Estimates for ideal, clean interfaces

P42/mnm CoGa3(100)/Pm-3m NbIr3(100) interface by ML-predicted r²SCAN+rVV10 => ideal work of separation (W_sep) 4.75 J/m²